Pm-3m FeRh(100) on F-43m InAs(110) by ML-r²SCAN+rVV10 (remark: this method failed a lab check) → work of separation per unit area 2.43 J m-2
RaGaAlSe4 (space group P4/nbm), (102) surface by ML-r²SCAN+rVV10 → γ$_{surf}$ 0.43 J m-2
K$_4$Sc$_2$O$_5$ (space group P2$_1$/c) by ML-r²SCAN+U → electron effective mass m* 0.57 m_0
Mg$_2$Be$_3$Se$_5$ (space group I-4m2), (001) slab, from the bulk band edges by ML-DFT-HSE06 → ionisation energy 6.15 eV
junction between CdS and In$_x$Al$_{1-x}$As (x = 0.25) on a (001) InP substrate by ML-HSE06+SOC (remark: this method failed a lab check) → E$_v$(CdS) - E$_v$(In$_{0.25}$Al$_{0.75}$As) -1.15 eV
CuAlSeS (space group I2$_1$2$_1$2$_1$) by ML-DFT-r2SCAN → total (electronic + ionic) dielectric constant 8.4
PbBi$_4$Mg$_2$Ti$_3$Se$_{15}$ (space group R3c) by ML-DFT-HSE06 → formation energy per atom -0.84 eV per atom
Au2Pd3Ag (space group Cmmm) by ML-DFT-r2SCAN → bulk modulus K 158 GPa
PNClO2F (space group Pca21) by ML-r²SCAN+rVV10 → hole eff. mass 11.9 m_0
a-ZrO$_2$-Ga$_2$O$_3$-ZnO (26.3 mol% ZnO and 14.3 mol% Ga$_2$O$_3$, balance ZrO$_2$) by ML-r²SCAN+rVV10 (remark: a learned potential made the glass) → mass density (ρ) 5.42 g/cc
Sb$_5$ZnAl$_4$ (space group P4/mmm) by ML-DFT-r2SCAN → predicted bandgap 0.00 eV
film of Rb$_2$PtS$_2$(001) on polar orthorhombic ZrO$_2$(110) by ML-r²SCAN+rVV10 with HSE06 band edges → E$_v$(Rb$_2$PtS$_2$) - E$_v$(ZrO$_2$) 2.50 eV
GaZn2KO4 (space group I-42m, No. 121), (102) surface by an ML model of the study of adsorption in HSE06 (starting from r²SCAN's structures) → energy of adsorption of OH from the Heyd–Scuseria–Ernzerhof (HSE06) functional 1.31 eV
Mn$_5$Rh$_6$Si (space group Immm), (100) slab by ML-RPBE → DFT-RPBE adsorption energy E$_{ads}$ of N -0.54 eV
Ag8GeS6 (space group Pna21), (100) surface by ML-DFT-r2SCAN → γ$_{surf}$ 0.32 J m-2
Y$_2$Pt$_3$Si (space group Cm) by ML-DFT-r2SCAN → formation energy per atom -1.25 eV per atom
Sr$_2$Pt$_2$Al (space group Fdd2) by ML-DFT-r2SCAN → free-carrier plasma frequency 2.46 eV
Rb$_{12}$Fe$_7$PtBr$_{32}$ (space group P4/mmm) by ML-DFT-HSE06 → predicted bandgap 1.08 eV
Ca$_2$Ti$_2$GeZrO$_{10}$ (space group P-1), (100) slab by ML-DFT-r2SCAN → ionisation energy 6.80 eV
a-Y$_2$O$_3$-ZrO$_2$-SiO$_2$ (23.1 mol% ZrO$_2$ and 11.6 mol% SiO$_2$, balance Y$_2$O$_3$) by ML-DFT-r2SCAN (remark: a learned potential made the glass) → static dielectric constant 18.4
a-Al$_{0.57}$Si$_{0.38}$Ti$_{0.05}$O$_x$N$_y$ (N/(N+O) = 0.06) by ML-DFT-r2SCAN (remark: a learned potential made the glass) → form. energy -2.90 eV per atom
junction between GaAs$_{1-x}$P$_x$ (x = 0.375) and AlP on a (001) GaAs substrate by ML-HSE06+SOC (remark: this method failed a lab check) → E$_v$(GaAs$_{0.625}$P$_{0.375}$) - E$_v$(AlP) 0.81 eV
Ba$_2$Pt$_5$Si$_2$ (space group C2/m), (001) slab by ML-RPBE → E$_{ads}$ of N$_2$ (RPBE) 0.57 eV
Mn8Co20Sb29 (space group Pm-3m), (110) surface by ML-r²SCAN+rVV10 → electron work function 4.60 eV